{"formula": "tetragonal MoO2(100) on a rhombohedral CrBr3(0001) substrate", "xc": "ML-r²SCAN+rVV10 with HSE06 band edges", "remark": "this method failed a lab check", "electron barrier [eV]": 1.8}
{"formula": "cubic Sc3InN(100) on a hexagonal Li3As(0001) substrate", "xc": "ML-r²SCAN+rVV10 with HSE06 band edges", "remark": "this method failed a lab check", "electron barrier [eV]": -0.3}